1. CsP3Pt4 in Cmcm: ML-r2SCAN elastic shear modulus 23.7 GPa
2. CuGe2Pt3Sc3 in P-62m: ML-r2SCAN elastic shear modulus 66 GPa
3. PtZn4 in Cmmm: ML-r2SCAN elastic shear modulus 45.3 GPa
4. AlCa2Zn in Pmc2_1: ML-r2SCAN elastic shear modulus 20.5 GPa
5. LaRhSnY in Amm2: ML-r2SCAN elastic shear modulus 24.8 GPa
6. Y6Ti2Si9B3Pd2 in P4mm: ML-r2SCAN elastic shear modulus 75 GPa
7. KRbPa4O10F2 in P21: ML-r2SCAN elastic shear modulus 45.7 GPa
8. B4HoRe in Pbam: ML-r2SCAN elastic shear modulus 205 GPa
9. CaO4Sr in R-3: ML-r2SCAN elastic shear modulus 39.5 GPa
10. Ag3Au4La4Pd2Ti6 in R-3m: ML-r2SCAN elastic shear modulus 30.0 GPa
11. TiTa3 in Pm-3n: ML-r2SCAN elastic shear modulus 37.7 GPa
12. Cd2SbTb in P4/mmm: ML-r²SCAN+rVV10 elastic shear modulus 31.2 GPa